ML-r²SCAN+rVV10 predicts that Pb(001) in contact with B-terminated TiB2(0001) (aluminium diboride structure) (remark: this method failed a lab check) has a work of separation W_sep of 2.03 J/m2.

ML-r2SCAN predicts that non-crystalline silicon tantalum lanthanum oxide (Ta/(Si+Ta+La) = 0.29, La/(Si+Ta+La) = 0.22) (remark: a learned potential made the glass) has an estimated gap with tail states of 4.08 eV.

ML-r2SCAN gives Ac6MoO12 [R-3, no. 148] an ε_∞ (r2SCAN) of 4.41.

ML-r2SCAN predicts that a neutral Ni vacancy in MnNi9In2 [P4/mmm] (Ni-rich) has a defect formation enthalpy ΔH_f of 1.10 eV.

ML-r²SCAN+rVV10 with HSE06 band edges gives a L21 Co2FeAl(100)/monoclinic Y2MoO6(110) stack (remark: this method failed a lab check) a barrier height Φ_Bn of 0.49 eV.

ML-r²SCAN+U predicts that CaMo2O19P3W2 [P-1, no. 2] (remark: without LO-TO splitting) has a highest-frequency Γ mode without LO–TO splitting of 1143 cm-1.

ML-r²SCAN with HSE06 band edges gives Ba substituting for Cs in Cs3IO5 [Cmcm, no. 63] (remark: further charges may be stable) a (+/0) charge transition level above the VBM of 2.88 eV.

ML-r²SCAN+rVV10 gives CdGd20H32N4O6Se2 [P-1, no. 2] an electron effective mass m* of 4.1 m₀.

an ML model of a dielectric-dependent hybrid+SOC predicts that the LaAl0.25Y0.75O3–KNbO3 heterointerface, coherently strained to (001)-oriented KTa0.5Sb0.5O3 (remark: this method failed a lab check) has a hole barrier from the first layer into the second layer of -0.06 eV.

ML-HSE06 gives Br on Se's site in InSe [C2/m] (remark: further charges may be stable) a (+/0) charge transition level above the VBM of 1.60 eV.

ML-r²SCAN+rVV10 with HSE06 band edges gives P63cm GdInO3(11-20) on P42/mnm SnO2(110), fit 2 (remark: 4f levels left out) a hole barrier from the film into the substrate of 0.81 eV.

ML-r2SCAN gives the (001) face of ordered Mg1.5Zn0.5Sn [Ibam, no. 72] a surface energy per unit area of 0.57 J/m2.